Neural-network predictions for known or invented materials:

ML-DFT-r2SCAN predicts that amorphous SiO2/HfO2 with an oxide layer of Th (remark: a learned potential made the glass; this method failed a lab check; the HfO2 is largely crystalline) has a threshold shift of -0.41 V. ML-r2SCAN+rVV10 with HSE06 band edges gives a Mo3Te4(11-20) (R-3) contact on CaMgC2O6(10-14) (R-3) (remark: this method failed a lab check) an electron barrier of 3.9 eV.